Within ML-r2SCAN+rVV10 with HSE06 band edges, InS (010)/LuN (100) is found to have a VBO (film relative to the substrate) of -1.16 eV.
Pnma YScO3(100) on P4/nmm CaHBr(001) was studied in ML-r2SCAN+rVV10 with HSE06 band edges, where its VBO (film relative to the substrate) equals 0.18 eV.